Machine-learning estimates, not calculations

{"formula": "HfS2(0001)/YVO4(100)", "xc": "ML-predicted r²SCAN+rVV10", "work of interfacial separation [J m⁻²]": 0.34}
{"formula": "Re(0001)/V(110)", "xc": "ML-predicted r²SCAN+rVV10", "work of interfacial separation [J m⁻²]": 6.46}
{"formula": "MgB2(10-11)/Ti(10-11)", "xc": "ML-predicted r²SCAN+rVV10", "work of interfacial separation [J m⁻²]": 4.14}
{"formula": "Fm-3m Al(100) on Pm-3m HfIr3(111)", "xc": "ML-predicted r²SCAN+rVV10", "work of interfacial separation [J m⁻²]": 4.68}
{"formula": "P63/mmc LiO(11-20) on Pnma GeSe(001)", "xc": "ML-predicted r²SCAN+rVV10", "work of interfacial separation [J m⁻²]": 0.51}
{"formula": "YCu5(0001)/NbO(100)", "xc": "ML-predicted r²SCAN+rVV10", "work of interfacial separation [J m⁻²]": 3.15}
{"formula": "Re(0001)/Mg(10-10)", "xc": "ML-predicted r²SCAN+rVV10", "work of interfacial separation [J m⁻²]": 2.66}
{"formula": "Pt(100)/Ba3V2O8(01-12)", "xc": "ML-predicted r²SCAN+rVV10", "remark": "this method failed a lab check: work of separation", "work of interfacial separation [J m⁻²]": 0.81}
{"formula": "Ru2Si(100)/InSiTe3(0001)", "xc": "ML-predicted r²SCAN+rVV10", "remark": "this method failed a lab check: work of separation", "work of interfacial separation [J m⁻²]": 2.31}
{"formula": "Fm-3m ScB12(110) on Fd-3m HfMo2(110)", "xc": "ML-predicted r²SCAN+rVV10", "work of interfacial separation [J m⁻²]": 5.68}
{"formula": "Ta2N(0001)/ScB2(0001)", "xc": "ML-predicted r²SCAN+rVV10", "work of interfacial separation [J m⁻²]": 9.29}
{"formula": "Fm-3m Cu(110) on P21/m Ir4Si5(001)", "xc": "ML-predicted r²SCAN+rVV10", "work of interfacial separation [J m⁻²]": 3.42}
{"formula": "PtSi(101)/YGe(001)", "xc": "ML-predicted r²SCAN+rVV10", "work of interfacial separation [J m⁻²]": 2.15}
{"formula": "Co2FeSi(111)/Pd3Te2(021)", "xc": "ML-predicted r²SCAN+rVV10", "work of interfacial separation [J m⁻²]": 3.26}
{"formula": "Mo3Te4(01-12)/ZnSe(110)", "xc": "ML-predicted r²SCAN+rVV10", "remark": "this method failed a lab check: work of separation", "work of interfacial separation [J m⁻²]": 0.32}
{"formula": "ZrPtGe(100)/Sr4P2O(001)", "xc": "ML-predicted r²SCAN+rVV10", "remark": "this method failed a lab check: work of separation", "work of interfacial separation [J m⁻²]": 1.84}
{"formula": "SrHfO3(001)/SnO2(100)", "xc": "ML-predicted r²SCAN+rVV10", "work of interfacial separation [J m⁻²]": 2.43}
{"formula": "TiAl(001)/BAs(111)B", "xc": "ML-predicted r²SCAN+rVV10", "remark": "this method failed a lab check: work of separation", "work of interfacial separation [J m⁻²]": 3.9}
{"formula": "Al5C3N(0001)/PbS(100)", "xc": "ML-predicted r²SCAN+rVV10", "work of interfacial separation [J m⁻²]": 0.67}
{"formula": "Rb2P3(111)/rhombohedral GeTe(11-20)", "xc": "ML-predicted r²SCAN+rVV10", "work of interfacial separation [J m⁻²]": 0.49}
{"formula": "Bi2O2Te(101)/SrZnO2(001)", "xc": "ML-predicted r²SCAN+rVV10", "work of interfacial separation [J m⁻²]": 0.7}
{"formula": "ZrMo2(111)/Sr2Si(100)", "xc": "ML-predicted r²SCAN+rVV10", "remark": "this method failed a lab check: work of separation", "work of interfacial separation [J m⁻²]": 2}
{"formula": "ScCl3(0001)/ZnO(0001)A", "xc": "ML-predicted r²SCAN+rVV10", "work of interfacial separation [J m⁻²]": 1.12}
{"formula": "TbHg(100)/CaSe(100)", "xc": "ML-predicted r²SCAN+rVV10", "remark": "this method failed a lab check: work of separation", "work of interfacial separation [J m⁻²]": 0.91}